Properties predicted by machine learning for possibly hypothetical materials (not simulated directly)

Sc2Ni2Bi [C2/m] / ML-r2SCAN / bulk resistivity at room temperature 51 micro-ohm cm
trigonal V6C5 / ML-r2SCAN / bulk resistivity at room temperature 48 micro-ohm cm
Y4Cu3Al [Pmm2] / ML-r2SCAN / bulk resistivity at room temperature 70 micro-ohm cm
NbHfN2 [P4/mmm] / ML-PBEsol / bulk resistivity at room temperature 14.9 micro-ohm cm
Ba15V2Ge13N [C2/m] / ML-PBEsol / bulk resistivity at room temperature 304 micro-ohm cm
Al2TiNbMoIn [C2/m] / ML-r2SCAN / bulk resistivity at room temperature 75 micro-ohm cm
cubic double perovskite Sr2YIrO6 / ML-PBEsol / bulk resistivity at room temperature 70 micro-ohm cm
La14In41Cu21Sn [Cmm2] / ML-r2SCAN / bulk resistivity at room temperature 51 micro-ohm cm
Ac2NiN [Cmcm] / ML-r2SCAN / bulk resistivity at room temperature 49 micro-ohm cm
Al2Cr3GaC3 [P2/m] / ML-PBEsol / bulk resistivity at room temperature 62 micro-ohm cm
KTiCd5 [P3m1] / ML-r2SCAN / bulk resistivity at room temperature 57 micro-ohm cm
Hf3Zn16Ag2Au8 [C2] / ML-r2SCAN / bulk resistivity at room temperature 38.5 micro-ohm cm